Estimated by a model fitted to DFT

Within ML-estimated DFT (r2SCAN), vacancy-assisted diffusion of substitutional F on P sites in GaP (+3 charge state) is found to have a migration barrier of 2.37 eV. The Mg-Zr pair (Mg_Ga–Zr_Ga) in GaN was studied in ML-estimated hybrid DFT (HSE06), where its binding energy (positive if they attract) (Mg_Ga(-1) + Zr_Ga(+1) → Mg_Ga–Zr_Ga(0)) equals 0.54 eV. Within ML-estimated hybrid DFT (HSE06), As on N's site next to As on N's site in wurtzite AlN (P63mc) is found to have a binding energy (positive if they attract) (Fermi level at the valence band's top) of -0.38 eV. The As-vacancy pair (As_Hf–V_O) in monoclinic HfO2 (P2_1/c) was studied in ML-estimated hybrid DFT (HSE06) (remark: shallow levels aren't counted), where its transition level above valence band (+1/0) equals 3.83 eV. The Na-Nb pair (Na_Zn–Nb_Zn) in ZnO was studied in ML-hybrid DFT (HSE06), where its binding energy (positive if they attract) (Fermi level at mid-gap) equals 1.47 eV. Al on O's site next to Te on O's site in θ-Al2O3 (C2/m) was studied in surrogate hybrid DFT (HSE06), where its binding energy (positive if they attract) (Al_O(+5) + Te_O(+2) → Al_O–Te_O(+7)) equals -1.24 eV. The Ag-S pair (Ag_Ge–S_O) in alpha-quartz GeO2 (P3_121) was studied in estimated hybrid DFT (HSE06) (remark: shallow levels aren't counted), where its transition level above valence band (+1/-1) equals 2.45 eV. The Sc-Zn pair (Sc_Al–Zn_La) in rhombohedral LaAlO3 was studied in ML-estimated hybrid DFT (HSE06), where its binding energy (positive if they attract) (Fermi level at the conduction band's bottom) equals 0.35 eV. Within ML-hybrid DFT (HSE06), vacancy-assisted diffusion of substitutional Sn on Mg sites in MgO (-2 charge state) is found to have a migration barrier of 2.47 eV. The Sc-vacancy pair (Sc_B–V_B) in BN (F-43m) was studied in surrogate hybrid DFT (HSE06), where its binding energy (positive if they attract) (Sc_B(0) + v_B(-3) → Sc_B–v_B(-3)) equals 1.24 eV. The Y-vacancy pair (Y_Zr–V_Zr) in monoclinic ZrO2 was studied in estimated hybrid DFT (HSE06), where its binding energy (positive if they attract) (between neutral defects) equals 0.03 eV. Within surrogate hybrid DFT (HSE06), the Sn-H pair (Sn_C–H_i) in 4H-SiC (P6_3mc) is found to have a binding energy (positive if they attract) (Sn_C(0) + H_i(-1) → Sn_C–H_i(-1)) of 0.28 eV. Within surrogate DFT (r2SCAN), Zr_i migration in ZnSe (+2 charge state) is found to have a migration barrier of 1.31 eV. The Al-H pair (Al_In–H_i) in CuAu-I ordered In0.5Ga0.5As (modeled as an ordered alloy) was studied in estimated hybrid DFT (HSE06), where its binding energy (positive if they attract) (Al_In(0) + H_i(+1) → Al_In–H_i(+1)) equals 0.07 eV. Within estimated hybrid DFT (HSE06), Ca on Ga's site next to Mg on Ga's site in β-Ga2O3 (C2/m) is found to have a binding energy (positive if they attract) (Ca_Ga(-1) + Mg_Ga(-1) → Ca_Ga–Mg_Ga(-2)) of -0.47 eV. Be-site Si next to a vanadium interstitial defect in bromellite (BeO) was studied in surrogate hybrid DFT (HSE06), where its binding energy (positive if they attract) (Fermi level at the valence band's top) equals -3.34 eV.